Learned estimates of DFT results (not first-principles results)

1. HfB4Sb (F-43m): ML-r²SCAN 400–700 nm absorption cross section per volume of a sphere in water in the small-particle limit 14 μm²/μm³